Surrogate-model predictions

Crystal  Symmetry  System  Method  Pair binding energy (isolated defects minus complex) for (Mg_Hf–F_i)^- from Mg_Hf^- + F_i^0 [eV]
o-HfO2  Pca21  interstitial F atom paired with a Mg-on-Hf substitution  ML-estimated HSE06 hybrid DFT  1.43